According to ML-DFT-HSE06, Sr6InNbB6O18 [R-3] has an electronic dielectric constant of 3.2.
At the ML-r²SCAN+rVV10 level, NaCl-type NaI(100) on tetragonal Ga2Te5(121) (remark: this method failed a lab check) shows a work of separation W_sep of 0.2 J/m2.